Output of a DFT surrogate for real and hypothetical materials (not first-principles results)

At the ML-r²SCAN+rVV10 with HSE06 band edges level, monolayer PtSe2 on Re(0001) (remark: this method failed a lab check) shows an E_c − E_F at the interface of 1.0 eV.

At the ML-r²SCAN+rVV10 level, Ra2PBr [R-3m] shows a m_e* of 0.4 m_0.

At the ML-r²SCAN level, the (3 1 1) surface plane of In24V7SbO56 [Fmm2] shows an ionization energy of 6.8 eV.

At the ML-r²SCAN with HSE06's shift level, aluminum zirconium titanium oxide glass (Al0.73Zr0.18Ti0.09O1.635) (remark: a learned potential made the glass; this method failed a lab check) shows a predicted E_g (Tauc) of 4.4 eV.